Estimated by a model fitted to DFT

Compound  Method  Remark  Work of separation W_sep [J/m²]
cubic SrS(100) on top of orthorhombic In4Te3(010)  ML-predicted r2SCAN+rVV10  -  0.28
hexagonal Hf(0001) on top of monoclinic ScTaO4(010)  ML-predicted r2SCAN+rVV10  this method failed a lab check: work of separation  1.81